Estimates for ideal, clean interfaces

compound & functional & remark & work of separation [J/m²] \\
\hline
P4/mbm Hf$_3$Ge$_2$(110)/Pm$\bar{3}$m HoHg(110) & surrogate r²SCAN+rVV10 & - & 2.91 \\
Im-3m Li(110) on Fd-3m LaRu2(110) & surrogate r²SCAN+rVV10 & - & 1.88 \\
P$\bar{3}$1m BaSb$_2$O$_6$(10$\bar{1}$2)/I$\bar{4}$ ZnGa$_2$Se$_4$(001) & surrogate r²SCAN+rVV10 & - & 1.33 \\
P4$_2$/mnm IrO$_2$(110)/Fm$\bar{3}$m BaF$_2$(110) & surrogate r²SCAN+rVV10 & this method failed a lab check: work of separation & 1 \\
Pm$\bar{3}$m NiAl(110)/P6$_3$mc CdBr$_2$(0001) [4H polytype] & surrogate r²SCAN+rVV10 & this method failed a lab check: work of separation & 0.23 \\
CuPd(110) on a B-ended NbB$_2$(0001) substrate & surrogate r²SCAN+rVV10 & this method has passed no lab check, and failed one on pairs that react & 3.68 \\
F$\bar{4}$3m TmNiSb(110)/I$\bar{4}$2d AgAlTe$_2$(101) & surrogate r²SCAN+rVV10 & - & 1.25 \\
Fm$\bar{3}$m NaBr(110)/Fm$\bar{3}$m ZrO$_2$(110) & surrogate r²SCAN+rVV10 & - & 0.51 \\
I4/mcm Ta$_2$Si(211)/Fm$\bar{3}$m Au(111) & surrogate r²SCAN+rVV10 & - & 3.31 \\
Fd$\bar{3}$m LaPt$_2$(110)/P6$_3$mc AlN(11$\bar{2}$0) & surrogate r²SCAN+rVV10 & this method failed a lab check: work of separation & 2.07 \\
Mg(0001) on a Na$_2$O(110) substrate & surrogate r²SCAN+rVV10 & this method failed a lab check: a work of adhesion's change between two substrates & 1.02 \\
Immm Sr2PdO3(101) on R-3 TiNb3O6(10-11) & surrogate r²SCAN+rVV10 & - & 1.2 \\
I-4m2 KGa3(112) on P4/nmm LaOF(100) & surrogate r²SCAN+rVV10 & - & 0.65 \\
P6$_3$/mcm Y$_5$Ge$_3$(0001)/Fm$\bar{3}$m VN(100) & surrogate r²SCAN+rVV10 & - & 1.74 \\
Pnma Co2Si(001) on R-3c FeBO3(10-14) & surrogate r²SCAN+rVV10 & this method failed a lab check: work of separation & 1.4 \\
Pm-3m MgPd(111) on Fd-3m Ge(111) & surrogate r²SCAN+rVV10 & this method failed a lab check: work of separation & 2.25 \\